V3S5 (P1); ML-r²SCAN+U and PBEsol+U; high-frequency dielectric constant ε∞ 21.2
Ga4GeO8(001) (C2/m) grown on MoTe2(0001) (P6_3/mmc); ML-r²SCAN+rVV10 with HSE06 band edges; Ev(Ga4GeO8) - Ev(MoTe2) -3.65 eV
CaTiSb2O6 (Pm); ML-r2SCAN; mh 1.83 mₑ
amorphous Ge22Se60Te18; ML-r²SCAN with HSE06's shift (remark: a learned potential made the glass; this method failed a lab check); predicted optical band gap Eg from the Tauc plot 1.35 eV
PbHf(BO3)2 (0001) (R-3); ML-r2SCAN; valence band maximum below the vacuum level 5.50 eV
V3N on top of a-HfSiO4; ML-r2SCAN (remark: a learned potential made the glass; this method failed a lab check); effective gate work function φm,eff 4.11 eV
AlGa7Sb6As2 (P2/c), vacancy on the arsenic sublattice; ML-r²SCAN+rVV10 with HSE06 band edges (remark: further charges may be stable); ε(+/0) − Ev 0.22 eV
MgTi2Rh3 (P4/mmm); ML-PBEsol; shear elastic modulus 61 GPa
a-B0.6Mg0.4O1.3/1L MoS2 interface; ML-r²SCAN with hybrid band edges (remark: a learned potential made the glass; this method failed a lab check); Ec(B0.6Mg0.4O1.3) - Ec(MoS2) 3.36 eV
Y13Sn3Bi2As3S4 (R-3m); ML-r²SCAN+rVV10; predicted electronic band gap 0.00 eV
Te3Os16Se20S9 (Pc); ML-r²SCAN+rVV10; effective mass of electrons 0.43 mₑ
HgCdTe2 (Pmn21), La on Hg's site; ML-r²SCAN+rVV10 with HSE06 band edges (remark: further charges may be stable); ε(+/0) − Ev 0.68 eV